Predictions of a model fitted to DFT for materials that may not exist

Within ML-r2SCAN+rVV10, BeZnHg6S8 [P-42c] is found to have a predicted band gap of 0.52 eV.

ThS [C2/m] was studied in ML-r2SCAN, where its predicted band gap equals 0.00 eV.